Estimated by a model fitted to DFT

surrogate r2SCAN run on GaSb, Na–vacancy pair moving on the Ga sublattice, q = +1 finished: migration barrier = 1.67 eV
surrogate HSE06 run on InGaZnO4 in P2/m, #10, Ca–W complex (Ca_Zn–W_In), chemically ordered alloy finished: binding energy of the complex (Ca_Zn^0 + W_In^3+ -> (Ca_Zn-W_In)^3+, > 0 is attractive) = 0.13 eV
ML-HSE06 run on 4H-SiC, complex of Sb incorporated on the C sublattice and interstitial vanadium finished: binding energy of the complex (neutral defects, > 0 is attractive) = 1.12 eV
surrogate HSE06 run on α-Al2O3, Lu–Se complex (Lu_Al–Se_O) (remark: shallow levels aren't counted) finished: (2+/3+) triple donor level above the valence band = 0.57 eV
surrogate HSE06 run on polar orthorhombic HfO2 in Pca21, #29, Lu–N complex (Lu_Hf–N_i) (remark: shallow levels aren't counted) finished: (2-/-) double acceptor level above the valence band = 2.81 eV
surrogate r2SCAN run on zincblende BAs in F-43m, #216, Si_i diffusion, q = 0 finished: migration barrier = 1.21 eV
ML-predicted HSE06 run on HfZrO4 in Pc, Y on Hf's site next to interstitial Li, an ordered alloy finished: binding energy of the complex (Y_Hf^0 + Li_i^+ -> (Y_Hf-Li_i)^+, > 0 is attractive) = 0.09 eV
ML-HSE06 run on GaN, Nb–Sr complex (Nb_Ga–Sr_Ga) (remark: shallow levels aren't counted) finished: (0/+) donor level below the conduction band = 0.59 eV